| crystal | method | valence band offset (CaCd2P2 relative to SiGe) [eV] |
|---|---|---|
| CaCd2P2(10-11)/SiGe(110) stack, fit 2 | ML-r2SCAN+rVV10 with HSE06 band edges | -0.4 |